Estimated by a model fitted to DFT

Task: estimate the ML-predicted HSE06 result for Ge substituting for Y immediately neighbouring S at a site normally held by O in cubic Y2O3 (Ia-3) (remark: shallow levels aren't counted).
Answer: -2/-3 level relative to the VBM 5.22 eV

Q: What does ML-predicted HSE06 give for a complex of an iron interstitial and a manganese interstitial in diamond?
A: The binding energy (positive if they attract) (between neutral defects) is 2.57 eV.

Task: estimate the ML-estimated HSE06 result for the nearest-neighbour pair of the C_Zr substitutional defect and a vacant O site in zircon, ZrSiO4.
Answer: fixed-charge binding energy (q = -2) 1.73 eV

Q: What does surrogate HSE06 give for Sc on the Ge sublattice next to Na occupying one Ge site in rutile GeO2 (remark: shallow levels aren't counted)?
A: The -1/-2 thermodynamic level below the CBM is 2.36 eV.

Q: What does estimated HSE06 give for the Ba_Sn-Mn_i pair in rutile SnO2 (remark: shallow levels aren't counted)?
A: The E(+3/+2) − E_VBM is 0.25 eV.

Task: estimate the ML-estimated HSE06 result for the Cu_Al substitutional defect next to the N_i defect in zinc-blende AlAs.
Answer: binding energy when E_F lies at the conduction band's bottom -0.76 eV

Task: estimate the estimated HSE06 result for Cd on Zr's site next to Mg on Hf's site in HfZrO4 (Pc) (an ordered alloy) (remark: shallow levels aren't counted).
Answer: ε(+1/0) referenced to the valence band edge 0.62 eV

Task: estimate the estimated HSE06 result for the 1NN complex of In substituting for Zr with Zn on the Zr sublattice in baddeleyite (ZrO2).
Answer: pair binding energy at total charge -1 0.64 eV

Task: estimate the ML-HSE06 result for Cl on Ge's site next to a vacancy of Ge in germanium.
Answer: binding energy (positive if they attract) (Cl_Ge(+2) + v_Ge(-1) → Cl_Ge–v_Ge(+1)) 3.04 eV

Task: estimate the ML-estimated HSE06 result for the nearest-neighbour configuration of Cu at an interstitial site and S occupying one N site in Si2N2O (Cmc21) (remark: shallow levels aren't counted).
Answer: CBM-referenced depth of ε(0/-2) 0.69 eV

Task: estimate the estimated HSE06 result for the nearest-neighbour configuration of a vacancy on the Ga sublattice and one Ge atom in place of a host Ga atom in zinc-blende GaSb.
Answer: fixed-charge binding energy for Ge_Ga(+1) + v_Ga(-1) → Ge_Ga–v_Ga(0) 0.34 eV

Task: estimate the ML-estimated HSE06 result for a Bi_Si substitution paired with a Fe atom at an interstitial site in silicon.
Answer: binding energy of the neutral pair 0.09 eV

Q: What does ML-estimated r2SCAN give for interstitial Ag diffusion in InP (F-43m) (zinc-blende, charge +2)?
A: The migration enthalpy is 0.6 eV.

Task: estimate the surrogate HSE06 result for the Fe_Ga substitutional defect as a nearest neighbour of Hf at a site normally held by Ga in wurtzite GaN (P63mc).
Answer: binding energy evaluated at the valence band's top 0.09 eV

Q: What does ML-predicted HSE06 give for the nearest-neighbour configuration of the Cd_Hf substitutional defect and substitutional Al on the Si site in hafnon, HfSiO4?
A: The binding energy at E_F = the conduction band's bottom is -0.7 eV.

Task: estimate the surrogate HSE06 result for the nearest-neighbour configuration of Zn occupying one Be site and the Cl interstitial in wurtzite BeO (P63mc).
Answer: binding energy (positive if they attract) (between neutral defects) 0.64 eV

Task: estimate the ML-predicted HSE06 result for an extra Ni atom between lattice sites adjacent to In on the Cd sublattice in zinc-blende CdTe (F-43m).
Answer: binding energy of the neutral pair 0.1 eV

Q: What does estimated HSE06 give for Zn occupying one Ga site immediately neighbouring Te substituting for As in CuAu-I ordered InGaAs2 (P-4m2) (an ordered alloy)?
A: The binding energy of the complex formed via Te_As(+1) + Zn_Ga(-1) → Te_As–Zn_Ga(0) is 0.44 eV.

Q: What does estimated HSE06 give for Zr on B's site next to Zr on B's site in zinc-blende BAs?
A: The binding energy (Fermi level at the conduction band's bottom) is -0.1 eV.

Q: What does surrogate r2SCAN give for mobile interstitial Sb [+1] in bulk 2H-WS2?
A: The long-range migration barrier is 1.17 eV.

Task: estimate the ML-predicted HSE06 result for the C_O-Mg_Al complex in rhombohedral LaAlO3 (R-3c) (remark: shallow levels aren't counted).
Answer: transition level above valence band (+3/+1) 2.7 eV

Q: What does ML-HSE06 give for Si on In's site next to a vacancy of O in InGaZnO4 (P2/m) (an ordered alloy) (remark: shallow levels aren't counted)?
A: The +3/+1 thermodynamic level (from VBM) is 2.67 eV.

Task: estimate the ML-estimated HSE06 result for Sn on Al's site next to interstitial Fe in wurtzite AlN (P63mc).
Answer: binding energy of the pair in charge state 0 0.71 eV

Task: estimate the ML-predicted r2SCAN result for interstitial phosphorus diffusion in MoS2 (P63/mmc) (bulk 2H, charge -1).
Answer: migration barrier 0.97 eV

Q: What does ML-r2SCAN give for mobile interstitial I [+1] in LiTaO3 (R3c) (rhombohedral)?
A: The kinetic barrier to long-range diffusion is 1.04 eV.

Q: What does surrogate HSE06 give for fluorine at a carbon site paired with interstitial chromium in 4H-SiC (P63mc)?
A: The complex binding energy, F_C(+2) + Cr_i(+1) → F_C–Cr_i(+3) is 0.3 eV.

Q: What does estimated HSE06 give for La at a Hf site beside K on the Hf site in monoclinic HfO2 (remark: shallow levels aren't counted)?
A: The +1/0 thermodynamic level below the CBM is 5.08 eV.

Q: What does ML-estimated HSE06 give for a nearest-neighbor pair of an extra, interstitial K atom and substitutional Sn on the Sr sublattice in tetragonal SrTiO3?
A: The binding energy for Sn_Sr(+2) + K_i(+1) → Sn_Sr–K_i(+3) is 0.14 eV.

Task: estimate the ML-estimated HSE06 result for one C atom in an interstitial position and In substituting for Ga side by side in beta-Ga2O3.
Answer: binding energy with the Fermi level at the conduction band's bottom 0.12 eV

Q: What does ML-r2SCAN give for Cd_Zr + V_Zr complex in ZrN (rock-salt)?
A: The activation energy for migration is 3.43 eV.

Q: What does surrogate r2SCAN give for La_Sc + V_Sc complex in charge state -3 in Sc2O3 (Ia-3) (bixbyite)?
A: The activation energy for migration is 2.93 eV.

Task: estimate the surrogate HSE06 result for a complex of an interstitial O atom and N at a site normally held by O at nearest-neighbour separation in α-quartz SiO2 (remark: shallow levels aren't counted).
Answer: transition level above valence band (-1/-3) 6.1 eV